ML estimates for known or invented materials:

According to ML-r2SCAN meta-GGA, the (001) surface plane of ZrBa₂O₄ in I4/mmm, No. 139 has an adsorption energy of S by r2SCAN of 0.04 eV. At the ML-r2SCAN meta-GGA level, the (011) surface plane of PbNiMg₄ in Immm, No. 71 shows an adsorption energy of OH by r2SCAN of -1.89 eV. According to ML-RPBE, the (101) surface plane of RhCsH₄ in P1, No. 1 has an adsorption energy of H by RPBE of 0.21 eV. At the ML model of the study of adsorption in HSE06+D4 (starting from r²SCAN's structures) level, the (210) surface of Pr2CdSn4 in Pnma shows an adsorption energy of H2O by HSE06+D4 of -0.92 eV. At the ML-RPBE level, the (110) surface plane of PtTiZr in Imma, No. 74 shows an adsorption energy of O by RPBE of -3.02 eV. According to an ML model of the study of adsorption in HSE06+D4 (starting from r²SCAN+rVV10's structures), the (010) surface plane of Ge₂SiSe₆ in C2/c, No. 15 has an adsorption energy of S by HSE06+D4 of 0.24 eV. According to an ML model of the study of adsorption in HSE06+D4 (starting from r²SCAN+rVV10's structures), the (011̄2) surface plane of Ca₄MnTe₁₂IrRh₂ in P3m1, No. 156 has an adsorption energy of S by HSE06+D4 of -0.79 eV. At the ML-BEEF-vdW, on RPBE's structures level, the (001) surface plane of Pt₅YAs in P4/mmm, No. 123 shows an adsorption energy of CO by BEEF-vdW of -1.17 eV. At the ML model of the study of adsorption in HSE06+D4 (starting from r²SCAN's structures) level, the (111) surface plane of Zn₄Cu₈La in I4/mmm, No. 139 shows an adsorption energy of H by HSE06+D4 of -0.57 eV. At the ML model of the study of adsorption in HSE06+D4 (starting from r²SCAN's structures) level, the (0001) surface plane of Au₇Cs₄P₂ in R3̄m, No. 166 shows an adsorption energy of H by HSE06+D4 of -0.06 eV. According to an ML model of the study of adsorption in HSE06 (starting from r²SCAN's structures), the (213̄1) surface plane of CrMn₃S₆ in R3̄, No. 148 has an adsorption energy of H2O by HSE06 of -0.56 eV. According to ML-RPBE, the (011̄5) surface plane of GaFe₁₅Ge₄ in R3̄m, No. 166 has an adsorption energy of H by RPBE of -0.64 eV.